# Learned estimates of DFT results for materials that may not exist (not calculations)

Crystal, Symmetry, Functional, Result
Fe₁₆LiV₈Re₇H₄₈, Fm-3m, ML-r2SCAN+rVV10, magnetic moment 0.117 μB/atom
Sc₄Co₂In₅, C2, ML-r2SCAN, v_m 2.84 km/s
Zn₂FeTaO₆, P2₁/c, ML-r2SCAN+U and HSE06, ionic dielectric constant 39.0
Ba₂Pd₃InSn₄, P-4m2, ML-r2SCAN, V/N 25.5 Å³ per atom
Fr2AuH4, P42/mnm, ML-r2SCAN+rVV10, estimated minimum direct band gap with spin-orbit coupling 2.25 eV
film of orthorhombic Ca₃SiO(001) on cubic SrO(100), -, ML-r2SCAN+rVV10 with HSE06 band edges, conduction band offset (film relative to the substrate) -0.06 eV
Sr₂AlZn₇, P-4m2, ML-r2SCAN, imaginary permittivity ε″ at 633 nm 15.3
SrCaPd₂O₆, Pnma, ML-r2SCAN, density ρ 6.13 g/cm³
orthorhombic Ru₂Sn₃, -, ML-r2SCAN, ionic dielectric constant 39.1
BaMn₂O₆, P4/mmm, ML-r2SCAN, magnitude of the spin polarization at the Fermi level 1.2 %
CuZrPd4Zn2, P4/mmm, ML-r2SCAN, hyperbolic window width 0.000 eV
C₁₄H₁₇NO, P-1, ML-r2SCAN, estimated dE_g^dir/d ln V 0.80 eV